Estimated by a model fitted to DFT

surrogate HSE06 gives a titanium atom occupying a hafnium site beside molybdenum replacing a hafnium atom in monoclinic HfO2 (P21/c) (remark: shallow levels aren't counted) a E(-2/-3) − E_VBM of 5.52 eV.